Machine-learning estimates, not calculations

Within estimated r2SCAN+rVV10, Pnnm PtGe2(010) on Pnma CaH2(001) (remark: this method failed a lab check: work of separation) is found to have an interfacial work of separation of 1.07 J/m2.
Within estimated r2SCAN+rVV10, MoSi2(101) covered by Pb(111) is found to have an interfacial work of separation of 1.65 J/m2.